- monoclinic TlLaMoO5 (space group C2/m), (001)-oriented surface: ML-r2SCAN ionization potential 6.61 eV
- B6Sb (space group R-3m), (10-11) surface: ML-r²SCAN+rVV10 ionization potential 5.74 eV
- rhombohedral Fe8Bi2O15 (space group R32), (0001)-oriented surface: ML-r²SCAN+U ionization potential 4.68 eV
- triclinic Mg5PtV12O36 (space group P-1), (100)-oriented surface: ML-r2SCAN ionization potential 6.39 eV
- monoclinic CsKC2O4 (space group P21/c), (010)-oriented surface: ML-r²SCAN+rVV10 ionization potential 4.77 eV
- Rb2TeSe2 (space group Cmc21), (110) surface: ML-r²SCAN+rVV10 ionization potential 4.06 eV
- monoclinic CeErS3 (space group P21/m), (101)-oriented surface: ML-r²SCAN+rVV10 (remark: 4f levels left out) ionization potential 4.90 eV
- monoclinic Zn2TeO5 (space group C2/c), (11-1)-oriented surface: ML-r²SCAN+rVV10 ionization potential 7.12 eV